The ML-estimated band gap of Y3InS6 at room temperature is 3.06 eV.
The ML-estimated band gap of ZrAg3Se0.01S3.99 at room temperature is 1.35 eV.
The ML-estimated band gap of CsSn2As6 at room temperature is 0.90 eV.
The ML-estimated band gap of CdSc24In6Te46 at room temperature is 0.31 eV.
The ML-estimated band gap of Cs1.99Rb0.01AgBr2I at room temperature is 3.52 eV.
The ML-estimated band gap of F22K6LiNb3 at room temperature is 6.25 eV.
The ML-estimated band gap of BaAl2SiSe6 at room temperature is 3.73 eV.
The ML-estimated band gap of Sr3Mg2F10 at room temperature is 10.59 eV.
The ML-estimated band gap of Na3Y2Ga15S27 at room temperature is 3.41 eV.
The ML-estimated band gap of NaDyP4O12 at room temperature is 7.10 eV.
The ML-estimated band gap of GdNb0.15CrO2.85 at room temperature is 2.66 eV.
The ML-estimated band gap of CoVO4 at room temperature is 1.24 eV.
The ML-estimated band gap of RbBiS2O8 at room temperature is 5.36 eV.
The ML-estimated band gap of Li10ZnN3F3 at room temperature is 3.44 eV.
The ML-estimated band gap of Y6Cr3Si6IO25 at room temperature is 2.31 eV.
The ML-estimated band gap of Na2LiLuCl6 (Fm-3m) at room temperature is 7.12 eV.